Output of a DFT surrogate for real and hypothetical materials:

Task: estimate the ML-r2SCAN+rVV10 with HSE06 band edges result for a vacancy on the sulfur sublattice in K1 S5 Sb3 (space group P2₁/c) (in the growth that favours it most) (remark: further charges may be stable).
Answer: formation energy for E_F in the middle of the band gap 0.84 eV

Task: estimate the ML-r2SCAN+rVV10 result for amorphous Si83Sr17 oxynitride with 6% N (remark: a learned potential made the glass).
Answer: material density 2.74 g cm⁻³